Calculated results with some random noise added

quartz (SiO₂) (P3₂21), substitutional P on the Si site next to a Si vacancy (P_{Si}–V_{Si}) | approximate HSE06 | pair binding energy for neutral pair from neutral constituents (> 0 is attractive) 4.96 eV
alpha-quartz GeO₂, substitutional Hf on the Ge site next to substitutional P on the Ge site (Hf_{Ge}–P_{Ge}) | approximate HSE06 (remark: the host may rearrange around Hf_Ge–P_Ge(-1); the host may rearrange around P_Ge(-1)) | pair binding energy for n-type limit, EF = Ec (> 0 is attractive) 0.84 eV
beta-Ga₂O₃ (C2/m), substitutional Ge on the Ga site next to substitutional Ge on the Ga site (Ge_{Ga}–Ge_{Ga}) | approximate HSE06 | pair binding energy for neutral pair from neutral constituents (> 0 is attractive) 0.34 eV
rhombohedral LaAlO₃, lanthanum–oxygen divacancy (V_{La}–V_{O}) | approximate HSE06 | trap level Et − Ev (-2/-3) 4.06 eV
alpha-Al₂O₃ (R3̄c), substitutional C on the Al site next to the O self-interstitial (C_{Al}–Oᵢ) | approximate HSE06 | trap level Et − Ev (-1/-3) 5.47 eV
Si, substitutional B atom next to a substitutional B atom (B_{Si}–B_{Si}) | approximate HSE06 | trap level Et − Ev (0/-2) -0.08 eV
ferroelectric orthorhombic HfO₂, substitutional F on the O site next to an O vacancy (F_{O}–V_{O}) | approximate HSE06 | trap level Et − Ev (0/-1) 4.32 eV
GaN, substitutional C on the Ga site next to substitutional Si on the Ga site (C_{Ga}–Si_{Ga}) | approximate HSE06 | pair binding energy for C_{Ga}[+1] + Si_{Ga}[+1] + e⁻ ⇌ (C_{Ga}–Si_{Ga})[+1] (> 0 is attractive) 0.53 eV